| formula | space group | functional | Q_LSP (−ε′/ε″) at 633 nm |
|---|---|---|---|
| Mn7Co3 | P63mc | ML-r²SCAN | 0.00 |
| intermetallic CaZn3Al2 | P6/mmm, no. 191 | ML-r²SCAN | 0.38 |
| Zr3Sc9Si8Ni4 | P3, no. 143 | ML-r²SCAN | 0.00 |
| intermetallic RhAuBi2 | P-3m1, no. 164 | ML-r²SCAN | 0.37 |
| silver palladium germanide AgPd5Ge4 | C2/m, no. 12 | ML-r²SCAN | 0.40 |
| intermetallic Zr2CoAl8 | P4/mmm, no. 123 | ML-r²SCAN | 0.02 |
| zirconium aluminum radium nitride ZrAl2RaN | P4/mmm, no. 123 | ML-r²SCAN+rVV10 | 0.05 |
| intermetallic Ca2Au3Al2 | C2/m, no. 12 | ML-r²SCAN | 0.58 |
| intermetallic Hf8V2Fe7Co3 | R-3m, no. 166 | ML-r²SCAN | 0.03 |
| intermetallic Pd3AuMo | Amm2, no. 38 | ML-r²SCAN | 0.13 |
| titanium platinum antimonide TiPt2Sb2 | C2/m, no. 12 | ML-r²SCAN | 0.03 |
| intermetallic MgVPd2 | P4/mmm, no. 123 | ML-r²SCAN | 0.30 |
| Zn15AlZr2Sr3Ba | P63/mmc, no. 194 | ML-r²SCAN | 0.30 |
| intermetallic Y2AuSn | Amm2, no. 38 | ML-r²SCAN | 0.02 |
| PtV2S4 | R-3m | ML-r²SCAN | 0.06 |
| intermetallic TaNb14V | P4/mmm, no. 123 | ML-r²SCAN | 0.23 |
| intermetallic La6Mg5Sn | Cmmm, no. 65 | ML-r²SCAN | 0.27 |
| Rh4Ru3In2Ta15ScMg | P1, no. 1 | ML-r²SCAN | 0.03 |
| Ba2MnNi3 | P63/mmc | ML-r²SCAN | 0.05 |
| Pd3GaZn8Ti4La | Imm2, no. 44 | ML-r²SCAN | 0.16 |
| intermetallic BaLaAu2Ga2 | P-3m1, no. 164 | ML-r²SCAN | 0.41 |
| intermetallic Mg6Mn5Rh | Immm, no. 71 | ML-r²SCAN | 0.40 |
| intermetallic Ca2HfRu2Au22 | Pm, no. 6 | ML-r²SCAN | 0.42 |
| Cu4GaZnMgBa | Amm2, no. 38 | ML-r²SCAN | 0.74 |